Source of all values: a machine-learned model estimating the named method's output, not calculations or measurements. Some random noise has been added.

ML-estimated HSE06 binding energy (energy released when two neutral defects form a neutral pair) for Zr substituting for Si and a single Fe atom replacing Ge side by side in SiGe (F-43m): 1.7 eV.
The entry for the Hf_i defect attached to a vacancy decorated with three Te on adjacent substitutional sites in Si (Fd-3m) records the ML-estimated HSE06 trap binding energy (last interstitial only, all species neutral, positive if trapped) as about 1.59 eV.
Density functional theory with ML-estimated HSE06 puts the pairing energy (isolated neutral defects minus neutral pair, positive if bound) for a pair of adjacent defects in SiGe comprising the Hf_Ge substitutional defect and C at a site normally held by Ge at about 0.37 eV.
The entry for Ru occupying one Si site as a nearest neighbour of Ca on a host lattice site in Si (Fd-3m) records the ML-estimated HSE06 pairing energy (isolated neutral defects minus neutral pair, positive if bound) as about 1.6 eV.
Within ML-estimated HSE06, the trap binding energy (last interstitial only, all species neutral, positive if trapped) for one Mn atom in an interstitial position held at a vacancy whose nearest neighbours include four C in germanium comes to about 2.9 eV.
When a defect pair in germanium with the Sr_Ge substitutional defect next to Mn at an interstitial site is treated with ML-estimated HSE06, the binding energy (neutral pair relative to its separate neutral parts, positive if bound) is 2.2 eV.
Density functional theory with ML-estimated HSE06 puts the neutral-pair binding energy (positive when the pair is more stable than its separate neutral parts) for a single F interstitial and one Sc atom in place of a host Si atom on neighbouring sites in Si (Fd-3m) at about 2.25 eV.
For the Al_i defect bound to a dopant-vacancy complex of composition N4V in Ge (Fd-3m), we find the ML-estimated HSE06 interstitial trapping energy (energy before capture minus energy after, neutral charge states throughout) to be 2.6 eV.
ML-estimated HSE06 | Pd at a site normally held by Si and substitutional Ti on neighbouring sites in Si (remark: all defects neutral) | defect-defect binding energy | about 1.30 eV
For a system consisting of germanium containing interstitial H and substitutional S on the Ge site as nearest neighbours (remark: all defects neutral), the ML-estimated HSE06 binding energy is 2.0 eV.
The ML-estimated HSE06 functional places the trap binding energy (last interstitial only, all species neutral, positive if trapped) for the Zr_i defect held at a monovacancy with three Sn substituted in its first shell in germanium at 1.9 eV.
With exchange and correlation described by ML-estimated HSE06, the neutral-state binding energy for a single Co atom replacing Si in the first coordination shell of Sc at a site normally held by Si in SiGe (F-43m) is 0.8 eV.
According to ML-estimated HSE06, the interstitial trapping energy for the complex formed when a single Pt interstitial joins a single NV defect in Si (remark: all defects neutral) equals about 4.27 eV.
